Values estimated by a neural network for real and hypothetical materials (not simulated directly).

Na3SnH7 (C2/m) by ML-r²SCAN => hole mass 1.50 m_e